Estimated by a model fitted to DFT

[ML-predicted HSE] zircon-type HfSiO4 in I4_1/amd, interstitial P (P_i) diffusion, q = +1: migration barrier = 1.22 eV
[ML-r²SCAN] 3C-SiC in F-43m, interstitial Bi (Bi_i) diffusion, q = 0: migration barrier = 1.61 eV
[ML-estimated HSE] ordered Hf0.5Zr0.5O2 in Pc, N interstitial defect complexed with Cd at the Zr position (N_i–Cd_Zr), chemically ordered alloy: binding energy of the complex for Cd_Zr (q = -2) + N_i (q = -1) ⇌ (Cd_Zr-N_i) (q = -3) (isolated defects minus complex) = -0.08 eV
[surrogate HSE] β-Ga2O3 in C2/m, Be interstitial defect complexed with Cd at the Ga position (Be_i–Cd_Ga): binding energy of the complex for Cd_Ga (q = -1) + Be_i (q = +2) ⇌ (Cd_Ga-Be_i) (q = +1) (isolated defects minus complex) = 1.15 eV